Output of a DFT surrogate for possibly hypothetical materials (not first-principles results):

Within ML-r2SCAN meta-GGA, Ca9Mg3Si4N2 [R-3m] is found to have a mean LO phonon frequency ωLO of 35.0 meV.

Within ML-r2SCAN meta-GGA, the Pd-In compound Pd13In5 [C2/m, monoclinic] is found to have a ρλ of 19.3 ×10⁻¹⁶ Ω m².

lanthanum molybdenum aluminum carbide (La2Mo2Al2C) [Cm, monoclinic] was studied in ML-r2SCAN meta-GGA, where its elastic modulus c66 equals 47.5 GPa.

MgZnSi2As4 [I-4, tetragonal] was studied in ML-r2SCAN shifted to the HSE06 gap, where its refractive index in the long-wavelength limit equals 3.10.

Ba2Cu4Zn3Si [P-4m2] was studied in ML-r2SCAN meta-GGA, where its hyperbolic spectral bandwidth Δ(ħω) equals 0.000 eV.

Within ML-r2SCAN+rVV10, a Cd(0001)/wolframite-structured InTaO4(010) stack (remark: this method failed a lab check) is found to have an angle of contact of 50 °.

the Ir-Pd-Cu compound Ir2Pd5Cu5 [C2/m, monoclinic] was studied in ML-r2SCAN meta-GGA, where its cohesive energy with SOC equals 4.40 eV per atom.

Ca2ZrSi4O12 [P21/m] (at 300 K) was studied in ML-r2SCAN meta-GGA, where its lattice contribution to the thermal conductivity equals 1.83 W/mK.

Within ML-r2SCAN meta-GGA, Ni2Cu2Zn3 [P21/m] is found to have a total DOS at the Fermi energy calculated with SOC of 0.390 per eV per atom.

Within ML-r2SCAN meta-GGA, scandium nickel rhodium antimonide (Sc2NiRhSb4) [Amm2, orthorhombic] is found to have a volume of 21.1 Å^3/atom.

Na5CoO2S [P4/mmm, tetragonal] was studied in ML-r2SCAN shifted to the HSE06 gap, where its birefringence at a wavelength of 589 nm equals 0.114.

Within ML-r2SCAN meta-GGA, CuTi(PO4)2 [P21/m] is found to have an E_coh per atom of 5.54 eV per atom.